According to ML-r2SCAN meta-GGA, amorphous ZrO₂ with a largely disordered AlMg metal gate (remark: a learned potential made the glass) has an unrelaxed W_sep of 2.41 J m-2. At the ML-r2SCAN meta-GGA level, C3Al on amorphous ZrO2 (remark: a learned potential made the glass) shows an unrelaxed W_sep of 2.44 J m-2.